Machine-learning estimates, not calculations

When Nb migration by the vacancy mechanism in InP (space group F-43m) (zinc-blende, on In's site, paired with a vacancy of In, charge -1) is calculated with ML-r²SCAN, the migration barrier is 1.81 eV. We ran ML-HSE06 on vacancy-mediated antimony diffusion on the beryllium sublattice in wurtzite BeO (q=-1) and found that its migration barrier is 2.58 eV. When interstitial vanadium diffusion in diamond-cubic C (q=-1) is calculated with ML-r²SCAN, the migration barrier is 3.3 eV. When interstitial tellurium (Teᵢ) diffusion in hexagonal La₂O₃ (q=0) is calculated with ML-predicted r²SCAN, the migration barrier is 0.68 eV.